Estimates, from a fitted model

Ca₂.₉₅₈Mn₀.₀₀₃Fe₀.₀₈₉₁Mg₀.₀₀₉₉Al₁.₉₄Si₃O₁₂ -> ML-estimated coefficient of thermal conductivity: 0.10 W/(cm K)